Estimates, from a fitted model

For each compound: ML-estimated highest phonon frequency [THz]; ML-estimated Debye temperature [K]; ML-estimated bulk modulus [GPa]; ML-estimated volume per atom [Å³]
CaNiO$_{2}$ = 17.0 529 121 11.53
NiC = 26.2 559 222 8.58
FeBAsO = 29.9 410 100 12.09
RbBa$_{2}$Br$_{5}$ [#14] = 4.22 154 19.9 35.9
Ba$_{2}$Y$_{3}$Ta$_{7}$O$_{24}$ = 26.7 425 146 13.29
Rb2SrCr2O8 = 28.0 284 38.9 16.25
I4K2Pd [P4/mmm] = 6.25 119 10.8 41.9
Mn$_{0.7}$Fe$_{0.3}$CO$_{3}$ = 44.0 501 110 10.34
Ni$_{3}$Si$_{0.82}$In$_{1.18}$S$_{2}$ = 14.4 304 91 15.49
Ca$_{3.4}$Dy$_{0.6}$Bi$_{3}$ = 5.93 187 41.3 31.5
BaSr$_{5}$WI$_{6}$O$_{24}$ = 24.9 262 48.3 16.54
Er$_{2}$MnZnS$_{5}$ = 11.2 275 73 20.9
Co2NiSO6 = 32.1 458 96 11.06
Rb$_{2}$GeCl$_{6}$ = 10.3 166 13.2 27.2
Sm1.48Ca0.52CoO4 = 20.3 423 150 12.31
Mg$_{0.57}$Fe$_{0.43}$O [#225] = 14.9 648 160 9.69
YbH$_{0.03}$F$_{2.97}$ = 18.7 357 92 11.80
ScCoO$_{3}$ = 20.7 616 215 9.44
Li$_{1.9}$Pt$_{0.1}$La$_{2}$Ge$_{3}$ = 10.9 306 66 21.9
Er$_{2}$Ta$_{3}$Ge$_{2}$Bi$_{3}$O$_{19}$ = 26.6 364 130 13.00
Ca$_{9}$Mn$_{2}$Si$_{4}$O$_{7}$ = 17.3 473 78 17.43
Ga$_{3}$In$_{4}$NdO$_{12}$ = 21.2 449 181 12.10
Na$_{0.8}$K$_{0.2}$SCN = 60.9 230 14.6 19.37
Rb$_{3}$MgO$_{2}$ = 11.8 192 26.4 24.4